Rough figures, taken from calculations and perturbed at random.

Approximate r2SCAN with HSE06 band edges | Er3Si5 on AlN(000-1) (remark: this method failed its lab check; 4f levels left out) | hole barrier | 3.58 eV
Method: approximate r2SCAN+rVV10 with HSE06 band edges; property: hole barrier; structure: cubic HfN(100) on top of monoclinic ZrMo₂O₈(001) (remark: this method failed a lab check: a barrier's change between two metals on one substrate); value: 4.25 eV.
The hole barrier that approximate r2SCAN with HSE06 band edges assigns to MoN on GaP(001) (remark: this method failed a lab check: a barrier's change between two contacts on one III–V crystal; this method failed a lab check: a barrier's change between two nitrides or other such compounds on Si or Ge) is 0.86 eV.
Within approximate r2SCAN with hybrid band edges, the hole barrier for amorphous Ta2O5 on monolayer MoSe2 (remark: a learned potential made the glass; this method failed its lab check) comes to 2.71 eV.
The predicted hole barrier for MoSi2 on 4H-SiC(0001) (remark: this method failed its lab check), using approximate r2SCAN with HSE06 band edges, is 1.5 eV.
